Within ML-r2SCAN+rVV10 with HSE06 band edges, the magnesium vacancy in magnesium indium telluride Mg2In2Te5 (space group C2) (Δμ at the growth limit of lowest defect ΔHf) (remark: further charges may be stable) is found to have a formation energy with Fermi level in mid gap of 1.17 eV.

Interstitial strontium in Sr2GeO4 (space group Pnma) (Δμ at the growth limit of lowest defect ΔHf) was studied in ML-r2SCAN with HSE06 band edges (remark: further charges may be stable), where its formation energy with Fermi level in mid gap equals 1.27 eV.

Within ML-r2SCAN+rVV10 with HSE06 band edges, Ga vacancy in Ga3HfBr7 (space group Cm) (in the growth that favours it most) (remark: further charges may be stable) is found to have a formation energy with Fermi level in mid gap of -0.23 eV.

Within ML-r2SCAN with HSE06 band edges, a potassium dopant on a barium site in Ba(AsF6)F (space group P-1) (Δμ at the growth limit of lowest defect ΔHf) (remark: further charges may be stable) is found to have a formation energy with Fermi level in mid gap of -0.14 eV.

Te on Cl's site in CuGaCOCl4 (space group P-1) was studied in an ML model of the study of a defect (r2SCAN+rVV10, against HSE06's band edges, with one trapped carrier's self-interaction removed) (remark: further charges may be stable), where its defect's formation energy in mid-gap, under the growth that favours it equals 1.78 eV.

The fluorine vacancy in ZrSeOF4 (space group P3) (Δμ at the growth limit of lowest defect ΔHf) was studied in ML-r2SCAN+rVV10 with HSE06 band edges (remark: further charges may be stable), where its formation energy with Fermi level in mid gap equals 1.54 eV.

An indium dopant on an aluminum site in silver aluminum sulfide AgAlS2 (space group Pna21) (Δμ at the growth limit of lowest defect ΔHf) was studied in ML-r2SCAN with HSE06 band edges (remark: further charges may be stable), where its formation energy with Fermi level in mid gap equals 0.16 eV.

Within ML-r2SCAN with HSE06 band edges, C on B's site in LaB3O6 (space group C2/c) (in the growth that favours it most) (remark: further charges may be stable) is found to have a formation energy with Fermi level in mid gap of 1.74 eV.

Within ML-r2SCAN+rVV10 with HSE06 band edges, interstitial hydrogen in sodium gold antimonide Na2AuSb (space group Cmcm) (Δμ at the growth limit of lowest defect ΔHf) (remark: further charges may be stable) is found to have a formation energy with Fermi level in mid gap of 1.37 eV.

Interstitial magnesium in Bi4Si3O12 (space group I-43d) was studied in an ML model of the study of a defect (r2SCAN, against HSE06's band edges) (remark: further charges may be stable), where its defect's formation energy in mid-gap, under the growth that favours it equals 2.53 eV.

Interstitial lithium in post-aragonite BaCO3 (Δμ at the growth limit of lowest defect ΔHf) was studied in ML-r2SCAN with HSE06 band edges (remark: further charges may be stable), where its formation energy with Fermi level in mid gap equals 1.42 eV.

Within an ML model of the study of a defect (r2SCAN, against HSE06's band edges), a boron dopant on a chromium site in copper chromium oxide CuCrO3 (space group R-3) (remark: further charges may be stable) is found to have a defect's formation energy in mid-gap, under the growth that favours it of 2.32 eV.

Within an ML model of the study of a defect (r2SCAN, against HSE06's band edges), interstitial H in Hf7SiO16 (space group P1) (remark: further charges may be stable) is found to have a defect's formation energy in mid-gap, under the growth that favours it of 0.90 eV.

A scandium dopant on a cadmium site in Cu2CdGeTeSe3 (space group Cm) (Δμ at the growth limit of lowest defect ΔHf) was studied in ML-r2SCAN+rVV10 with HSE06 band edges (remark: further charges may be stable), where its formation energy with Fermi level in mid gap equals 1.15 eV.

Y on Ca's site in Ba2CaTeO6 (space group Fm-3m) (in the growth that favours it most) was studied in ML-r2SCAN with HSE06 band edges (remark: further charges may be stable), where its formation energy with Fermi level in mid gap equals -0.32 eV.

Interstitial hydrogen in magnesium tin sulfide Mg15SnS16 (space group I-43m) was studied in an ML model of the study of a defect (r2SCAN, against HSE06's band edges, with one trapped carrier's self-interaction removed) (remark: further charges may be stable), where its defect's formation energy in mid-gap, under the growth that favours it equals 1.41 eV.

The magnesium vacancy in ordered Mg2Zn1.5Hg0.5BeS5 (space group Ima2) (Δμ at the growth limit of lowest defect ΔHf) was studied in ML-r2SCAN with HSE06 band edges (remark: further charges may be stable), where its formation energy with Fermi level in mid gap equals 1.27 eV.

Within ML-r2SCAN with HSE06 band edges, a chromium-on-niobium antisite in chromium niobium oxide CrNbO4 (space group I41/amd) (Δμ at the growth limit of lowest defect ΔHf) (remark: further charges may be stable) is found to have a formation energy with Fermi level in mid gap of 0.59 eV.

Interstitial Sb in In3AlSb4 (space group I-42m) was studied in an ML model of the study of a defect (r2SCAN+rVV10, against HSE06's band edges) (remark: further charges may be stable), where its defect's formation energy in mid-gap, under the growth that favours it equals 2.75 eV.

Interstitial magnesium in LuMo5ReSe2S6 (space group P1) was studied in an ML model of the study of a defect (r2SCAN, against HSE06's band edges) (remark: further charges may be stable), where its defect's formation energy in mid-gap, under the growth that favours it equals 2.10 eV.

Within ML-r2SCAN with HSE06 band edges, a fluorine dopant on an oxygen site in BPO4 (space group I-4) (Δμ at the growth limit of lowest defect ΔHf) (remark: further charges may be stable) is found to have a formation energy with Fermi level in mid gap of 1.58 eV.

The fluorine vacancy in aluminum fluoride AlF3 (space group R-3c) (Δμ at the growth limit of lowest defect ΔHf) was studied in ML-r2SCAN with HSE06 band edges (remark: further charges may be stable), where its formation energy with Fermi level in mid gap equals 0.05 eV.

Within ML-r2SCAN with HSE06 band edges, interstitial H in La2SO6 (space group P212121) (in the growth that favours it most) (remark: further charges may be stable) is found to have a formation energy with Fermi level in mid gap of 1.23 eV.

Within ML-r2SCAN with HSE06 band edges, a gallium dopant on a neodymium site in matlockite-type NdOCl (Δμ at the growth limit of lowest defect ΔHf) (remark: further charges may be stable) is found to have a formation energy with Fermi level in mid gap of 1.65 eV.